Rough figures, taken from calculations and perturbed at random

When Br in interstitial configuration in the +1 charge state in ZnSe (F-43m) (zinc-blende) is calculated with approximate r2SCAN, the rate-limiting migration barrier (in all three dimensions) is 1.03 eV.

We ran approximate HSE06 on the Si-on-Hf substitution and a single In atom replacing Hf on neighbouring sites in monoclinic HfO2 (remark: some electrons of In_Hf–Si_Hf(-2) may be the host's own) and found that its thermodynamic charge transition level (-1/-2) from the valence band is 5.01 eV.

When K_int with charge +1 in BAs (zinc-blende) is calculated with approximate HSE06, the migration barrier (in all three dimensions) is 1.64 eV.

When the V_Ga-F_i pair in α-GaN is calculated with approximate HSE06 (remark: v_Ga–F_i can rearrange into a lower defect; F_i can rearrange into a lower defect), the binding energy of the pair in charge state -2 is 1.09 eV.

We ran approximate HSE06 on the B_Si-V_Si complex in 4H-SiC (remark: B_Si–v_Si(0) can rearrange into a lower defect; B_Si–v_Si can rearrange into a lower defect; v_Si can rearrange into a lower defect) and found that its neutral-state association energy is 1.12 eV.

When a complex of a vacant O site and a H_i interstitial in hexagonal La2O3 is calculated with approximate HSE06, the binding energy (positive if they attract) (v_O(-2) + H_i(-1) → v_O–H_i(-3)) is 0.17 eV.

We ran approximate HSE06 on the F_O-In_Zn complex in zincite (ZnO) and found that its binding energy (positive if they attract) (F_O(+1) + In_Zn(+1) + 2 e⁻ → F_O–In_Zn(0)) is -0.57 eV.

We ran approximate HSE06 on Mg substituting for Sc immediately neighbouring Zr on the Sc sublattice in cubic Sc2O3 (Ia-3) and found that its location of ε(+1/0) above the valence band edge is 0.59 eV.

We ran approximate HSE06 on Ge on Zr's site next to a vacancy of Zr in monoclinic ZrO2 (remark: the host may rearrange around Ge_Zr–v_Zr(-2); Ge_Zr–v_Zr(-4) may not be converged) and found that its -2/-4 level relative to the VBM is 2.18 eV.

We ran approximate HSE06 on Ge atom at an interstitial site, q = +4 in InGaZnO4 (ordered crystalline) (remark: In r2SCAN a form with the displaced host atom further from the guest, or the host further rearranged, lies up to 0.9 eV below the lowest compact form) and found that its migration barrier (along [0 1 0]) is 1.46 eV.

When Mg on Cu's site next to interstitial H in Cu2O (Pn-3m) is calculated with approximate HSE06 (remark: the host may rearrange around Mg_Cu–H_i(0); the host may rearrange around Mg_Cu(-1); the host may rearrange around H_i(-1)), the complex binding energy with E_F at the conduction band's bottom is 1.12 eV.

When the C_B-O_N complex in h-BN is calculated with approximate HSE06, the binding energy (positive if they attract) (C_B(-1) + O_N(-1) → C_B–O_N(-2)) is 2.26 eV.

We ran approximate HSE06 on a complex of Ga on the Si site and Mg substituting for Si in alpha-quartz SiO2 (remark: the host may rearrange around Mg_Si(0)) and found that its binding energy of the neutral pair is 2.1 eV.

We ran approximate HSE06 on Al on Ge's site next to Ga on Ge's site in germanium (remark: Al_Ge–Ga_Ge(0) may not be converged; Al_Ge–Ga_Ge(-1) may not be converged) and found that its E(0/-1) − E_VBM is 0.14 eV.

We ran approximate HSE06 on the H_i defect next to an empty N lattice site in orthorhombic Si2N2O (remark: v_N–H_i(0) can rearrange into a lower defect; v_N–H_i can rearrange into a lower defect) and found that its energy of the 0/-2 transition above the valence band top is 4.8 eV.

We ran approximate HSE06 on the first-neighbour pair formed by the O_F substitutional defect and one O atom in place of a host F atom in fluorite CaF2 and found that its (+2/+1) level measured from the valence band maximum is 2.15 eV.

We ran approximate HSE06 on the Hf vacancy beside F on the O site in HfZrO4 (Pc) (an ordered alloy) (remark: the host may rearrange around F_O–v_Hf(0); F_O–v_Hf can rearrange into a lower defect; the host may rearrange around v_Hf(-1); v_Hf can rearrange into a lower defect) and found that its binding energy (positive if they attract) (F_O(+1) + v_Hf(-1) → F_O–v_Hf(0)) is 1.1 eV.

We ran approximate HSE06 on interstitial Ni atoms carrying total charge 0 in bixbyite Y2O3 and found that its migration barrier (in all three dimensions) is 1.79 eV.

When a nearest-neighbor pair of tantalum replacing a molybdenum atom and oxygen replacing a sulfur atom in 2H-MoS2 (P63/mmc) is calculated with approximate HSE06, the binding energy for all-neutral constituents is 0.36 eV.

We ran approximate HSE06 on a nearest-neighbor pair of magnesium in place of one gallium atom and carbon substituting for oxygen in monoclinic Ga2O3 and found that its thermodynamic -1/-2 level above the valence band is 3.56 eV.

When interstitial Ni diffusion in AlN (P63mc) (wurtzite, charge +2, unpaired electrons: 2) is calculated with approximate r2SCAN, the rate-limiting migration barrier (within the (0 0 1) plane) is 1.93 eV.

When Co substituting Ta and migrating via a Ta vacancy in rock-salt TaC is calculated with approximate r2SCAN (remark: The search reached its limit of time before it had tried every likely hop, so a lower path is likelier than usual; The lowest form has the vacancy as far from the guest as the definition allows, so they may repel, and be kept together only by the definition), the migration energy (in all three dimensions) is 4.22 eV.

We ran approximate HSE06 on Al on the Ge sublattice in the first coordination shell of N on the O sublattice in alpha-quartz GeO2 (P3121) (remark: Al_Ge–N_O(+2) has rearranged away from the named sites; the host may rearrange around Al_Ge–N_O(+2); the host may rearrange around N_O(+2)) and found that its binding energy (positive if they attract) (Fermi level at the host's own trapped hole's level) is 1.48 eV.

We ran approximate r2SCAN on interstitial B, q = +3 in zinc-blende InP (remark: The lowest form's or the saddle's largest moves, in the smaller cell and then in HSE06, add up to over 0.8 Å, so HSE06's value is less sure) and found that its energy barrier for diffusion (excluding formation) (in all three dimensions) is 1.29 eV.

We ran approximate HSE06 on an As atom occupying a Ga site paired with a Ga_As substitution in cubic GaAs and found that its position of the +1/0 level above the VBM is 0.49 eV.

We ran approximate HSE06 on interstitial H adjacent to Ga at a site normally held by Si in SiGe, ordered as zinc blende (the real alloy is random) and found that its charge-conserving binding energy for Ga_Si(-1) + H_i(-1) → Ga_Si–H_i(-2) is -0.25 eV.

When the F_O-N_O pair in anatase (TiO2) is calculated with approximate HSE06 (remark: F_O–N_O(+6) has rearranged away from the named sites; F_O–N_O(+6) may not be converged), the energy of the +6/0 transition above the valence band top is 2.16 eV.

When the Ta_Ni–V_Ni complex in NiSi2 (Fm-3m) (fluorite-type) is calculated with approximate r2SCAN (remark: In r2SCAN the search met a form with two or more host atoms on other elements' sites, 1.7 eV under the path's top), the migration barrier (in all three dimensions) is 2.63 eV.

We ran approximate r2SCAN on Ta-site Au with an adjacent Ta vacancy in Ta (Im-3m) (bcc) and found that its migration enthalpy (in all three dimensions) is 1.29 eV.

We ran approximate HSE06 on a vacancy on the Al sublattice and substitutional Si on the Al site side by side in α-Al2O3 (R-3c) (remark: Si_Al–v_Al can rearrange into a lower defect; v_Al can rearrange into a lower defect) and found that its binding energy (positive if they attract) (Si_Al(+1) + v_Al(-1) → Si_Al–v_Al(0)) is 1.14 eV.

We ran approximate r²SCAN on vanadium diffusing interstitially in gallium phosphide (q=0, unpaired electrons: 5) and found that its E$_{mig}$ for 3D diffusion is 1.4 eV.

We ran approximate r2SCAN on Mg(In) diffusing via V(In) in the -4 charge state in In2O3 (bixbyite) (remark: The guest and the vacancy have formal charges of one sign, so they may repel, and be kept together only by the definition) and found that its long-range migration barrier (in all three dimensions) is 1.95 eV.